| compound | symmetry | case | functional | remark | result |
|---|---|---|---|---|---|
| Br2GeSc2 | R-3m | - | ML-r²SCAN+rVV10 | - | K0 31.1 GPa |
| Y2Mg3Ta2Zn3 | F-43m | - | ML-r²SCAN | - | shear elastic modulus 42.7 GPa |
| bilayer V2S2O7F2 | - | - | ML-r²SCAN+rVV10 | this method failed a lab check | ideal work of separation 0.399 J m-2 |
| SnO2 | Fd-3m | (110) surface | ML-r²SCAN | - | ionization potential (IP) 7.44 eV |
| PdSn/InAlAs2 (110) contact | - | - | ML-r²SCAN with HSE06 band edges | this method failed a lab check | electron injection barrier 0.63 eV |
| AgAlCdTe3 | Cm | Cu_i defect | an ML model of the study of a defect (r²SCAN+rVV10, against HSE06's band edges) | further charges may be stable | defect formation energy at mid-gap under the most favorable growth conditions 1.23 eV |
| As4Na4SiTi | Cc | - | ML-r²SCAN | - | E_f -0.61 eV/atom |
| β-Al0.75Ga1.25O3/β-Al0.5In0.5GaO3 heterojunction, coherently strained to (001)-oriented β-Al0.75In0.25GaO3 | - | - | an ML model of a dielectric-dependent hybrid + SOC | this method failed a lab check | barrier height for electrons going from β-Al0.75Ga1.25O3 to β-Al0.5In0.5GaO3 -0.65 eV |
| C27SmTa26 | P-3m1 | - | ML-r²SCAN | - | E_f -0.65 eV/atom |
| O6Pr3Tb | R-3 | - | ML-HSE06, on the structure from PBE0 | - | HSE06 electronic dielectric constant 3.67 |
| C12H16N4Te6S | P2_1 | - | ML-r²SCAN+rVV10 | - | E_f -0.01 eV/atom |
| amorphous Si80H16O4 at 2.424 g/cm³ | - | - | ML-r²SCAN+rVV10 | a learned potential made the glass | E 111 GPa |